Learned estimates of DFT results for known or invented materials (not simulated directly):

When Cr$_2$Ir$_3$C in P-3m1, trigonal is calculated with ML-r²SCAN, the bulk modulus K is 288 GPa.